Estimated by a model fitted to DFT

ML-predicted HSE06 hybrid DFT run on monoclinic gallia, Li interstitial next to P substituting for Ga finished: binding energy (positive if they attract) (Fermi level at the host's own trapped hole's level) = -0.56 eV
estimated HSE06 hybrid DFT run on wurtzite gallium(III) nitride, F interstitial next to C substituting for N finished: binding energy (positive if they attract) (between neutral defects) = 1.78 eV
ML-HSE06 hybrid DFT run on hafnium dioxide [#29], S substituting for O next to C substituting for Hf (remark: shallow levels aren't counted) finished: transition level above valence band (+2/0) = 2.26 eV
surrogate HSE06 hybrid DFT run on alpha-quartz silicon dioxide, vanadium interstitial next to the K interstitial (remark: shallow levels aren't counted) finished: transition level above valence band (+3/+2) = 2.66 eV
ML-HSE06 hybrid DFT run on c-indium sesquioxide, F interstitial next to Be substituting for In finished: binding energy (positive if they attract) (Be_In(0) + F_i(0) → Be_In–F_i(0)) = 0.97 eV
ML-HSE06 hybrid DFT run on alpha-Al2O3 [R-3c], Ge on Al's site next to Ta on Al's site finished: binding energy (positive if they attract) (Fermi level at mid-gap) = -0.82 eV
ML-HSE06 hybrid DFT run on α-quartz germanium oxide [#152], Ti substituting for Ge next to Mn substituting for Ge (remark: shallow levels aren't counted) finished: transition level above valence band (0/-1) = 3.81 eV
ML-HSE06 hybrid DFT run on diamond-cubic germanium, Li interstitial next to the F interstitial finished: binding energy (positive if they attract) (between neutral defects) = 1.3 eV
ML-predicted HSE06 hybrid DFT run on c-elemental silicon, Ti substitutional next to a Te substitutional finished: binding energy (positive if they attract) (Te_Si(0) + Ti_Si(0) → Te_Si–Ti_Si(0)) = 0.7 eV
ML-predicted HSE06 hybrid DFT run on zinc blende SiGe [#216], Sc substituting for Ge next to Re substituting for Ge, ordered mixed crystal finished: binding energy (positive if they attract) (Re_Ge(+2) + Sc_Ge(-1) → Re_Ge–Sc_Ge(+1)) = 0.69 eV
ML-estimated HSE06 hybrid DFT run on wurtzite ZnO [P63mc], Al on Zn's site next to Be on Zn's site finished: binding energy (positive if they attract) (Al_Zn(+1) + Be_Zn(0) → Al_Zn–Be_Zn(+1)) = -0.02 eV
estimated HSE06 hybrid DFT run on zinc blende indium(III) phosphide [#216], N substituting for P next to B substituting for In finished: binding energy (positive if they attract) (B_In(0) + N_P(0) → B_In–N_P(0)) = -0.3 eV
ML-predicted HSE06 hybrid DFT run on ZB gallium(III) arsenide, Mn interstitial next to Se substituting for As finished: binding energy (positive if they attract) (between neutral defects) = 0.2 eV
ML-HSE06 hybrid DFT run on wurtzite aluminium nitride, Zn substituting for Al next to Mo substituting for Al finished: binding energy (positive if they attract) (Mo_Al(-1) + Zn_Al(-1) → Mo_Al–Zn_Al(-2)) = -0.4 eV
ML-HSE06 hybrid DFT run on beta-trisilicon tetranitride [#176], Sn substituting for Si next to S substituting for N (remark: shallow levels aren't counted) finished: transition level above valence band (+1/-1) = 3.15 eV
estimated HSE06 hybrid DFT run on 4H-carborundum [#186], Pd substituting for Si next to In substituting for C (remark: shallow levels aren't counted) finished: transition level above valence band (0/-1) = 1.45 eV
ML-HSE06 hybrid DFT run on monoclinic ZrO2 [P21/c], Mo on Zr's site next to interstitial H (remark: shallow levels aren't counted) finished: transition level below conduction band (+2/+1) = 2.18 eV
estimated HSE06 hybrid DFT run on zinc blende ZnSe [#216], diffusion of interstitial Co, neutral charge state finished: migration barrier = 0.34 eV
estimated HSE06 hybrid DFT run on indium gallium zinc oxide [#10], Ti substituting for Ga next to Hf substituting for Ga, ordered mixed crystal finished: binding energy (positive if they attract) (between neutral defects) = -0.14 eV
surrogate HSE06 hybrid DFT run on 2H-tungsten disulphide, W vacancy next to Ti substituting for W finished: binding energy (positive if they attract) (Ti_W(-1) + v_W(0) → Ti_W–v_W(-1)) = 0.91 eV
surrogate HSE06 hybrid DFT run on zinc blende cadmium(II) telluride [#216], vacancy-mediated Sb diffusion on the Cd sublattice, 1+ charge state finished: migration barrier = 1.63 eV
ML-predicted HSE06 hybrid DFT run on cubic yttrium(III) oxide, F substituting for O next to C substituting for Y (remark: shallow levels aren't counted) finished: transition level above valence band (-3/-4) = 4.91 eV
ML-estimated HSE06 hybrid DFT run on 2H-molybdenum(IV) sulfide, Cl interstitial next to Cu substituting for Mo finished: binding energy (positive if they attract) (Fermi level at the conduction band's bottom) = 1.19 eV
estimated HSE06 hybrid DFT run on diamond-cubic carbon [#227], diffusion of interstitial Cr, neutral charge state finished: migration barrier = 2.71 eV